# Approximate values from a learned model for possibly hypothetical materials (not simulated directly)

Within ML-r2SCAN with HSE06's shift, non-crystalline TaZnOx (Ta:Zn = 85:15) (remark: a learned potential made the glass; this method failed a lab check) is found to have an estimated Tauc gap of 4.68 eV.

oxygen in palladium at 600 K was studied in ML-DFT (r2SCAN), where its free energy of segregation to grain boundaries equals -0.55 eV.

Within ML-r2SCAN+rVV10, Fm-3m K2Pt(111) on F-43m GaAs(100) (remark: this method failed a lab check) is found to have a work of separation of 0.90 J/m².

Within ML-DFT (r2SCAN), a neutral O-site vacancy (V_O) in MoSeO6 (space group No. 148) (O-rich regime) is found to have a defect formation energy of 1.03 eV.

Within ML-hybrid DFT (HSE06), the (11-2) surface plane of CdBiO2F (space group No. 11) (from the bulk band edges) is found to have an ionization potential of 6.70 eV.

Within ML-r2SCAN+rVV10, a film of gold(111) on calcium zirconate (001) (remark: this method failed a lab check) is found to have a work of separation of 0.84 J/m².

Within ML-r2SCAN, quasi-harmonic to first order, Gd2Au4O9 (space group No. 74) is found to have a mean linear thermal expansion at 300 K by r2SCAN of 6.1 10⁻⁶/K.

amorphous Ti59Ba35Nb6 oxide was studied in ML-r2SCAN+rVV10 (remark: a learned potential made the glass), where its density equals 4.54 g/cm³.

Within ML-BEEF-vdW, on RPBE's structures, the (010) surface plane of Ba2Sr4Bi6Te15 (space group No. 8) is found to have an adsorption energy of H by BEEF-vdW of 0.41 eV.

Na6O(SeO4)2 (space group No. 225) was studied in ML-hybrid DFT (HSE06), where its estimated band gap equals 3.34 eV.

K2HfWO6 (space group No. 225) was studied in ML-r2SCAN+rVV10, where its mean electron mass equals 0.57 electron masses.

cesium sulfide (001) covered by indium phosphide (110) was studied in ML-r2SCAN+rVV10 with HSE06 band edges, where its valence offset (film less substrate) equals 0.25 eV.